Estimates, from a fitted model

# ML-estimated static dielectric constant; ML-estimated bulk modulus [GPa]; ML-estimated tensile modulus [GPa]
ScI3 | 7.4 13.9 24
Ti0.77Hf0.23Se2 | 66 40.2 57
ErFe4B3O10 | 10 142 130
NaReS4 | 9 21.2 27
Ba1.7Sr0.3HoTaLa0.018O6.04 | 33 151 200
Ce3SiO8 | 19 183 190
EuTaS4 | 17 59 64
Nb2ZnPb3O9 | 100 109 130